At the ML-r²SCAN+rVV10 with HSE06 band edges level, the TaSe2/single-layer arsenene contact (remark: this method failed a lab check) shows a Schottky barrier height for electrons of 1.68 eV.